{"formula": "junction between Si0.59375Ge0.375Sn0.03125 and Ge grown on Ge(001)", "xc": "ML-HSE06 + spin-orbit coupling", "remark": "this method failed a lab check", "VBO (Si0.59375Ge0.375Sn0.03125 − Ge) [eV]": -0.32}
{"formula": "junction between In0.3125Al0.6875P0.5Sb0.5 and In0.125Al0.875As0.375P0.625 grown on In0.75Ga0.25P(001)", "xc": "ML-HSE06 + spin-orbit coupling", "remark": "this method failed a lab check", "VBO (In0.3125Al0.6875P0.5Sb0.5 − In0.125Al0.875As0.375P0.625) [eV]": 0.75}
{"formula": "GaAs/GaAs0.4375P0.5625 on In0.3125Ga0.6875As(001)", "xc": "ML-HSE06 + spin-orbit coupling", "remark": "this method failed a lab check", "VBO (GaAs − GaAs0.4375P0.5625) [eV]": 0.11}
{"formula": "junction between Hg0.25Cd0.6875Mg0.0625Te and InxAl1−xSb (x = 0.875) grown on In0.75Al0.25Sb(110)", "xc": "ML-HSE06 + spin-orbit coupling", "remark": "this method failed a lab check", "VBO (Hg0.25Cd0.6875Mg0.0625Te − In0.875Al0.125Sb) [eV]": -0.52}
{"formula": "junction between GaAs1−xPx (x = 0.1875) and AlP1−xSbx (x = 0.1875) grown on GaAs(001)", "xc": "ML-HSE06 + spin-orbit coupling", "remark": "this method failed a lab check", "VBO (GaAs0.8125P0.1875 − AlP0.8125Sb0.1875) [eV]": 0.40}
{"formula": "junction between In0.375Ga0.625As0.6875Sb0.3125 and InxAl1−xAs (x = 0.8125) grown on InP(001)", "xc": "ML-HSE06 + spin-orbit coupling", "remark": "this method failed a lab check", "VBO (In0.375Ga0.625As0.6875Sb0.3125 − In0.8125Al0.1875As) [eV]": 0.38}
{"formula": "junction between In0.75Al0.25P0.9375Sb0.0625 and CdxMg1−xSe (x = 0.3125) grown on InAs(110)", "xc": "ML-HSE06 + spin-orbit coupling", "remark": "this method failed a lab check", "VBO (In0.75Al0.25P0.9375Sb0.0625 − Cd0.3125Mg0.6875Se) [eV]": 1.18}
{"formula": "junction between GaAs1−xSbx (x = 0.375) and InxAl1−xP (x = 0.75) grown on InP(001)", "xc": "ML-HSE06 + spin-orbit coupling", "remark": "this method failed a lab check", "VBO (GaAs0.625Sb0.375 − In0.75Al0.25P) [eV]": 0.85}
{"formula": "junction between In0.375Al0.5Ga0.125N and AlxGa1−xN (x = 0.125) grown on ZnO(0001)", "xc": "ML-HSE06 + spin-orbit coupling", "remark": "this method failed a lab check", "VBO (In0.375Al0.5Ga0.125N − Al0.125Ga0.875N) [eV]": 0.13}
{"formula": "junction between InxGa1−xSb (x = 0.1875) and AlAs1−xSbx (x = 0.8125) grown on GaSb(001)", "xc": "ML-HSE06 + spin-orbit coupling", "remark": "this method failed a lab check", "VBO (In0.1875Ga0.8125Sb − AlAs0.1875Sb0.8125) [eV]": 0.59}
{"formula": "junction between InxGa1−xP (x = 0.8125) and HgxZn1−xS (x = 0.375) grown on GaAs(001)", "xc": "ML-HSE06 + spin-orbit coupling", "remark": "this method failed a lab check", "VBO (In0.8125Ga0.1875P − Hg0.375Zn0.625S) [eV]": 0.67}
{"formula": "junction between In0.8125Ga0.1875As0.1875P0.8125 and Cd0.5625Mg0.4375S0.6875Te0.3125 grown on InP(001)", "xc": "ML-HSE06 + spin-orbit coupling", "remark": "this method failed a lab check", "VBO (In0.8125Ga0.1875As0.1875P0.8125 − Cd0.5625Mg0.4375S0.6875Te0.3125) [eV]": 0.33}
{"formula": "junction between In0.0625Al0.125Ga0.8125As0.875Sb0.125 and InAs1−xPx (x = 0.3125) grown on InAs0.8125P0.1875(110)", "xc": "ML-HSE06 + spin-orbit coupling", "remark": "this method failed a lab check", "VBO (In0.0625Al0.125Ga0.8125As0.875Sb0.125 − InAs0.6875P0.3125) [eV]": 0.36}
{"formula": "In0.4375Ga0.5625P/In0.0625Ga0.9375As0.0625P0.9375 on GaAs(001)", "xc": "ML-HSE06 + spin-orbit coupling", "remark": "this method failed a lab check", "VBO (In0.4375Ga0.5625P − In0.0625Ga0.9375As0.0625P0.9375) [eV]": -0.18}
{"formula": "junction between GaSb and InxAl1−xAs (x = 0.3125) grown on InAs(001)", "xc": "ML-HSE06 + spin-orbit coupling", "remark": "this method failed a lab check", "VBO (GaSb − In0.3125Al0.6875As) [eV]": 0.75}
{"formula": "junction between In0.9375Al0.0625As0.875Sb0.125 and MgS1−xTex (x = 0.5625) grown on GaSb(001)", "xc": "ML-HSE06 + spin-orbit coupling", "remark": "this method failed a lab check", "VBO (In0.9375Al0.0625As0.875Sb0.125 − MgS0.4375Te0.5625) [eV]": 1.03}